ML estimates for possibly hypothetical materials (not simulated directly):

* F-43m ZnTe(110) on P21/c Ag2SiS3(001): ML-r2SCAN+rVV10 with HSE06 band edges valence offset (film less substrate) 0.65 eV
* hexagonal NdMnPt (10$\bar{1}$0) surface (P$\bar{6}$2m, hexagonal): ML-r²SCAN work function 2.89 eV
* rhombohedral NaFe$_4$N$_4$ (11$\bar{2}$3) surface (R$\bar{3}$m, rhombohedral): ML-r²SCAN work function 4.05 eV
* Zr3Al3ZnIn2Ir3 (R3m): ML-r²SCAN bulk modulus 150 GPa